CaLa₂SiC (P4/mmm) / ML-r²SCAN / free-carrier plasma frequency: 1.51 eV